Estimates for ideal, clean interfaces

ML-predicted r2SCAN+rVV10 run on Im-3m Fe(100) on Cmcm ZrGe2(021) finished: work of separation = 3.09 J/m²
ML-predicted r2SCAN+rVV10 run on Al(111)/WO3(001) (monoclinic tungsten trioxide structure) (remark: this method failed a lab check: a work of adhesion's change between two substrates) finished: work of separation = 1.42 J/m²